Predictions of a model fitted to DFT for real and hypothetical materials (not calculations).

monoclinic ErB5O9 (Cc)
functional: ML-DFT (r2SCAN)
universal anisotropy index: 2.68

orthorhombic Y4Ga2AgPt (Pmm2)
functional: ML-DFT (r2SCAN)
universal anisotropy index: 1.20

TaNiAu (P63/mmc)
functional: ML-DFT (r2SCAN)
universal anisotropy index: 1.00

monoclinic ZnNiSiO4 (C2)
functional: ML-r2SCAN+U
universal anisotropy index: 0.74

rhombohedral CaIn2GeO6 (R3)
functional: ML-DFT (r2SCAN)
universal anisotropy index: 0.39

tetragonal Sc2MgAg (P4/mmm)
functional: ML-DFT (r2SCAN)
universal anisotropy index: 2.31

rhombohedral Sn2Cr2Zn (R-3m)
functional: ML-DFT (r2SCAN)
universal anisotropy index: 0.42

tetragonal Rh4IrGa5 (P4/mmm)
functional: ML-DFT (r2SCAN)
universal anisotropy index: 0.133

LaMg3Ir (Pm-3m)
functional: ML-DFT (r2SCAN)
universal anisotropy index: 2.61

tetragonal HfSiAg5 (P4/mmm)
functional: ML-DFT (r2SCAN)
universal anisotropy index: 1.24

Bi2As3O8 (P63mc)
functional: ML-r2SCAN+U
universal anisotropy index: 1.48

CrMn2Pt9 (P4/mmm)
functional: ML-DFT (r2SCAN)
universal anisotropy index: 0.256